Machine-learning estimates, not calculations

When the Fe_Ga–Fe_Ga complex in monoclinic gallia is calculated with ML-estimated HSE06 hybrid DFT, the binding energy ((Fe_Ga–Fe_Ga)[0] formed from Fe_Ga[0] + Fe_Ga[0], energy cost of separating the pair) is 0.1 eV. We ran estimated HSE06 hybrid DFT on the Ta_Hf–As_Hf complex in monoclinic hafnium dioxide and found that its binding energy (neutral pair from neutral constituents, energy cost of separating the pair) is 1.9 eV. We ran ML-predicted HSE06 hybrid DFT on Al on Si's site next to Al on Si's site in beta-Si3N4 (P63/m) and found that its binding energy ((Al_Si–Al_Si)[+1] formed from Al_Si[0] + Al_Si[0] + h⁺, energy cost of separating the pair) is 0.33 eV. We ran ML-predicted HSE06 hybrid DFT on the Li_i–Fe_i complex in Si (silicon) and found that its binding energy (EF = Ev + Eg/2, energy cost of separating the pair) is 0.01 eV. We ran ML-predicted HSE06 hybrid DFT on As on O's site next to Fe on Zr's site in HfZrO4 (Pc) (an ordered alloy) and found that its binding energy ((As_O–Fe_Zr)[+1] formed from As_O[+2] + Fe_Zr[−1], energy cost of separating the pair) is 1.91 eV. When Mo on Sn's site next to Sc on Sn's site in rutile SnO2 (P42/mnm) is calculated with surrogate HSE06 hybrid DFT, the binding energy (EF = Ev + Eg/2, energy cost of separating the pair) is 1.24 eV. We ran surrogate HSE06 hybrid DFT on the N_i–B_Mg complex in MgO (magnesia) and found that its binding energy ((B_Mg–N_i)[+4] formed from B_Mg[+1] + N_i[+3], energy cost of separating the pair) is 1.96 eV. When Mg on W's site next to O on S's site in 2H-WS2 (P63/mmc) is calculated with ML-HSE06 hybrid DFT, the binding energy ((Mg_W–O_S)[−2] formed from Mg_W[−2] + O_S[0], energy cost of separating the pair) is 0.67 eV. We ran estimated HSE06 hybrid DFT on the F_i–N_O complex in argutite (germanium oxide) and found that its binding energy (EF = Ev + Eg/2, energy cost of separating the pair) is 0.19 eV. We ran ML-HSE06 hybrid DFT on interstitial H next to interstitial Li in wurtzite ZnO (P63mc) and found that its binding energy (neutral pair from neutral constituents, energy cost of separating the pair) is -0.32 eV. We ran ML-predicted HSE06 hybrid DFT on the v_Ti–Li_Ti complex in antiferrodistortive strontium titanium oxide and found that its binding energy ((Li_Ti–v_Ti)[−5] formed from Li_Ti[−3] + v_Ti[−2], energy cost of separating the pair) is 0.13 eV. When the F_i–Cl_i complex in bixbyite indium sesquioxide (Ia-3) is calculated with ML-HSE06 hybrid DFT, the binding energy (neutral pair from neutral constituents, energy cost of separating the pair) is 2.32 eV. We ran estimated HSE06 hybrid DFT on the Li_i–H_i complex in InGaZnO4 (IGZO) (P2/m) (atomically ordered alloy) and found that its binding energy (neutral pair from neutral constituents, energy cost of separating the pair) is -0.17 eV. We ran ML-estimated HSE06 hybrid DFT on the Li_Be–As_Be complex in wurtzite beryllia (P63mc) and found that its binding energy ((As_Be–Li_Be)[0] formed from As_Be[+1] + Li_Be[−1], energy cost of separating the pair) is 0.75 eV. We ran surrogate HSE06 hybrid DFT on the Si_Sn–Al_Sn complex in α-stannous oxide and found that its binding energy ((Al_Sn–Si_Sn)[+1] formed from Al_Sn[+1] + Si_Sn[0], energy cost of separating the pair) is 0.15 eV. We ran surrogate HSE06 hybrid DFT on the Si_O–Re_Al complex in theta-aluminium oxide (C2/m) and found that its binding energy (n-type limit, EF = Ec, energy cost of separating the pair) is 0.45 eV.